RbCa3FeNb3O13 [P21] by ML-GW (G₀W₀@r2SCAN) -> predicted band gap with SOC 2.09 eV